Surrogate-model predictions for materials that may not exist

With ML-HSE06, we obtain for a (0001)-oriented Sb$_{3}$SBr$_{3}$O$_{2}$ surface (space group P6$_{3}$, no. 173) (from the bulk band edges) an ionization energy of 6.74 eV.
With ML-HSE06, we obtain for a (100)-oriented rock-salt NaH surface (from the bulk band edges) an ionization energy of 5.07 eV.
Calculations on a (01-2)-oriented CsPt(SO$_{4}$)$_{2}$ surface (space group P-1, no. 2) (from the bulk band edges) with ML-HSE06 yield an ionization energy of 8.02 eV.
With ML-HSE06, we obtain for the (101) facet of copper iron gallium sulfide (Cu$_{2}$FeGaS$_{4}$) (space group I-42m, no. 121) (from the bulk band edges) an ionization energy of 6.39 eV.
With ML-r2SCAN+rVV10, we obtain for the (100) surface of CsBr4 (space group P21/c) (from the bulk band edges) an ionization energy of 6.41 eV.
Calculations on a (11-20)-oriented CaAgTi(PO$_{4}$)$_{3}$ surface (space group R3c, no. 161) (from the bulk band edges) with ML-r²SCAN yield an ionization energy of 8.63 eV.
With ML-HSE06, we obtain for the (11-20) surface of ZnInAsSe (space group R3m) (from the bulk band edges) an ionization energy of 5.38 eV.
Calculations on a (101)-oriented ordered In$_{0.5}$Al$_{0.5}$Sb surface (space group I-42d, no. 122) (from the bulk band edges) with ML-HSE06 yield an ionization energy of 4.79 eV.
Calculations on the (100) facet of lanthanum zirconium fluoride (LaZr$_{2}$F$_{11}$) (space group Ibam, no. 72) (from the bulk band edges) with ML-HSE06 yield an ionization energy of 11.69 eV.
With ML-HSE06, we obtain for a (10-11)-oriented Ba$_{2}$Bi$_{2}$NiTe$_{2}$O$_{12}$ surface (space group R-3, no. 148) (from the bulk band edges) an ionization energy of 5.97 eV.
Calculations on the (010) surface of In2S3 (space group Pbcn) (from the bulk band edges) with ML-r²SCAN yield an ionization energy of 6.74 eV.
Calculations on the (01-1) facet of calcium zirconium nitride (Ca$_{4}$ZrN$_{4}$) (space group P-1, no. 2) (from the bulk band edges) with ML-HSE06 yield an ionization energy of 2.83 eV.
Calculations on the (001) facet of silver copper vanadium telluride (Ag$_{2}$CuVTe$_{4}$) (space group P-42m, no. 111) (from the bulk band edges) with ML-r2SCAN+rVV10 yield an ionization energy of 4.24 eV.
Calculations on the (131) surface of Ca5SnSe6 (space group C2/m) (from the bulk band edges) with ML-HSE06 yield an ionization energy of 4.71 eV.
With ML-HSE06, we obtain for the (112) surface of AgCuAl2Te4 (space group I-4) (from the bulk band edges) an ionization energy of 5.54 eV.
With ML-r²SCAN, we obtain for a (-111)-oriented AgAlCr$_{2}$O$_{8}$·2H$_{2}$O surface (space group P-1, no. 2) (from the bulk band edges) an ionization energy of 6.64 eV.
Calculations on the (001) facet of calcium gold arsenide (Ca$_{2}$AuAs) (space group P2$_{1}$/m, no. 11) (from the bulk band edges) with ML-r²SCAN yield an ionization energy of 2.67 eV.
With ML-HSE06, we obtain for the (001) facet of rubidium beryllium chloride (Rb$_{2}$BeCl$_{4}$) (space group Pnma, no. 62) (from the bulk band edges) an ionization energy of 7.23 eV.
With ML-HSE06, we obtain for a (001)-oriented Sm(SeO$_{3}$)Br surface (space group Pnma, no. 62) (from the bulk band edges) (remark: 4f levels left out) an ionization energy of 8.07 eV.
With ML-r2SCAN+rVV10, we obtain for the (110) surface of Mg3BeSe4 (space group P-43m) (from the bulk band edges) an ionization energy of 6.43 eV.
Calculations on the (001) surface of Lu2CuO4 (space group C2/m) (from the bulk band edges) with ML-HSE06 yield an ionization energy of 6.87 eV.
Calculations on the (30-31) facet of barium gallium nitride (Ba$_{3}$GaN$_{3}$) (space group P6$_{3}$/m, no. 176) (from the bulk band edges) with ML-HSE06 yield an ionization energy of 2.75 eV.
With ML-HSE06, we obtain for a (101)-oriented Li$_{3}$MgHP$_{2}$O$_{8}$ surface (space group P-1, no. 2) (from the bulk band edges) an ionization energy of 7.67 eV.
With ML-r²SCAN, we obtain for the (332) facet of yttrium silver antimonide (Y$_{3}$Ag$_{3}$Sb$_{4}$) (space group I-43d, no. 220) (from the bulk band edges) an ionization energy of 4.64 eV.